Machine-learning estimates, not calculations

## strontium molybdate(IV) (110) (cubic perovskite structure) covered by bismuth(0001)
estimated r2SCAN+rVV10 results
remark: this method has passed no lab check, and failed one on pairs that react
interface separation energy: 0.63 J/m2

## AuSn₄(010) [Ccce] on top of Ba₃P₁₄(010) [P2₁/c]
estimated r2SCAN+rVV10 results
remark: this method failed a lab check: work of separation
work of separation per unit area: 0.47 J/m2

## Zr₂Se(100) [Pnnm] on top of Cu₆Sn₅(001) [C2/c]
estimated r2SCAN+rVV10 results
work of separation per unit area: 1.74 J/m2

## P42/mmc PtS(001) on Cmcm CaSO4(010)
estimated r2SCAN+rVV10 results
work of separation per unit area: 0.39 J/m2